Estimated by a model fitted to DFT

At the ML-predicted r2SCAN+rVV10 level, an AlB2-type YSi2 (10-11)/Ga2Te5 (100) stack (remark: this method failed a lab check: work of separation) shows a work per unit area to separate the interface into two free surfaces of 0.6 J/m².
According to ML-predicted r2SCAN+rVV10, a CuAl2 (211)/Pm (0001) stack has a work per unit area to separate the interface into two free surfaces of 2.71 J/m².
At the ML-predicted r2SCAN+rVV10 level, P4/mmm FePt(100) on I41/amd WB(001) shows a work per unit area to separate the interface into two free surfaces of 4.82 J/m².
At the ML-predicted r2SCAN+rVV10 level, a Se (10-10)/Sb2Te3 (0001) stack shows a work per unit area to separate the interface into two free surfaces of 0.25 J/m².
At the ML-predicted r2SCAN+rVV10 level, a Bi2Ir2O7 (111)/SrZn2P2 (0001) stack (remark: this method failed a lab check: work of separation) shows a work per unit area to separate the interface into two free surfaces of 1.5 J/m².
At the ML-predicted r2SCAN+rVV10 level, a LaRh (010)/In (110) stack shows a work per unit area to separate the interface into two free surfaces of 1.77 J/m².
According to ML-predicted r2SCAN+rVV10, Cmcm BaZnOS(010) on P63/mmc SrAgP(10-12) has a work per unit area to separate the interface into two free surfaces of 0.6 J/m².
According to ML-predicted r2SCAN+rVV10, a Co2FeAl (111)/In (001) stack has a work per unit area to separate the interface into two free surfaces of 2.49 J/m².
According to ML-predicted r2SCAN+rVV10, a SrUO4 (01-12)/SrTiN2 (001) stack has a work per unit area to separate the interface into two free surfaces of 0.95 J/m².
According to ML-predicted r2SCAN+rVV10, a Ti2AlN (0001)/Ti8C5 (0001) stack has a work per unit area to separate the interface into two free surfaces of 5.68 J/m².
According to ML-predicted r2SCAN+rVV10, a PaIr3 (100)/Nb3Ge (100) stack has a work per unit area to separate the interface into two free surfaces of 5.96 J/m².
According to ML-predicted r2SCAN+rVV10, Cu3Au(111) on CoSi(110) (FeSi structure) (remark: this method has passed no lab check, and failed one on pairs that react) has a reversible work per unit area to separate the interface into two free surfaces of 2.72 J/m².
According to ML-predicted r2SCAN+rVV10, Fd-3m LaRh2(110) on Fm-3m LuS(100) has a work per unit area to separate the interface into two free surfaces of 2.69 J/m².
At the ML-predicted r2SCAN+rVV10 level, a Ta2Te3 (20-1)/NiAs (10-10) stack shows a work per unit area to separate the interface into two free surfaces of 0.46 J/m².
At the ML-predicted r2SCAN+rVV10 level, a Tc (0001)/RuGe (100) stack (remark: this method failed a lab check: work of separation) shows a work per unit area to separate the interface into two free surfaces of 3.87 J/m².
According to ML-predicted r2SCAN+rVV10, Fddd TiSi2(001) on P4/mmm FePt(101) has a work per unit area to separate the interface into two free surfaces of 4.21 J/m².
According to ML-predicted r2SCAN+rVV10, a ScVO4 (101)/ZnSe (110) stack has a work per unit area to separate the interface into two free surfaces of 0.42 J/m².
According to ML-predicted r2SCAN+rVV10, P63/mmc Ti2GaC(0001) on Im-3m Cs(110) has a work per unit area to separate the interface into two free surfaces of 0.75 J/m².
At the ML-predicted r2SCAN+rVV10 level, a Tl (0001)/AlP (110) stack (remark: this method failed a lab check: work of separation) shows a work per unit area to separate the interface into two free surfaces of 0.52 J/m².
According to ML-predicted r2SCAN+rVV10, a Mo (100)/YH2 (111) stack has a work per unit area to separate the interface into two free surfaces of 2.82 J/m².
According to ML-predicted r2SCAN+rVV10, a Pt3Si (110)/ScSe (100) stack has a work per unit area to separate the interface into two free surfaces of 2.63 J/m².
According to ML-predicted r2SCAN+rVV10, a CuInSe2 (110)/ScF3 (110) stack has a work per unit area to separate the interface into two free surfaces of 0.84 J/m².
According to ML-predicted r2SCAN+rVV10, a HoTl (110)/SrPd2 (100) stack has a work per unit area to separate the interface into two free surfaces of 2.49 J/m².
According to ML-predicted r2SCAN+rVV10, a LaGaO3 (001)/LaRhO3 (001) stack has a work per unit area to separate the interface into two free surfaces of 3.27 J/m².